{"compound": "Zr28In7Cu6Ni14Rh8", "space_group": "I222", "method": "ML-r²SCAN", "shear modulus of elasticity [GPa]": 53}